Surrogate-model predictions for possibly hypothetical materials (not first-principles results)

With ML-r2SCAN+rVV10, we obtain for TaGaCoS5 [P-3m1] a G-modulus of 25.8 GPa.

Calculations on SrGeWO6 [P312] with ML-r²SCAN yield a G-modulus of 48.7 GPa.

Calculations on FrK2As [P-3m1] with ML-r2SCAN+rVV10 yield a G-modulus of 6.8 GPa.

Calculations on Zr3FeBiSr3O12 [R3m] with ML-r2SCAN+U yield a G-modulus of 73 GPa.

Calculations on U2Cs3Ge2O11 [P2_1/c] with ML-r2SCAN+U yield a G-modulus of 26.0 GPa.

With ML-r²SCAN, we obtain for Os2HfP2 [P4/nmm] a G-modulus of 86 GPa.

Calculations on NiIn6Mn2La3 [Imm2] with ML-r²SCAN yield a G-modulus of 34.9 GPa.

With ML-r2SCAN+D4, we obtain for Ni4Y4Ca3P [C2] a G-modulus of 22.2 GPa.

With ML-r2SCAN+rVV10, we obtain for Y2Mg2S5 [P-3m1] a G-modulus of 24.9 GPa.

Calculations on Sr2InTaO6 [P21/c] with ML-r²SCAN yield a G-modulus of 80 GPa.

Calculations on LiPdCu6 [C2/m] with ML-r²SCAN yield a G-modulus of 47.9 GPa.

Calculations on MgSi4C4O [R3m] with ML-r²SCAN yield a G-modulus of 171 GPa.

Calculations on V2Ti3Sc2AsC6 [Cmmm] with ML-r²SCAN yield a G-modulus of 142 GPa.

Calculations on InCd4Tm7S16 [Fd-3m] with ML-r²SCAN yield a G-modulus of 25.4 GPa.

Calculations on CaLa17Y2Ag2 [I4/m] with ML-r²SCAN yield a G-modulus of 14.2 GPa.

With ML-r²SCAN, we obtain for YLi2SrNa3Cl10 [P2] a G-modulus of 11.3 GPa.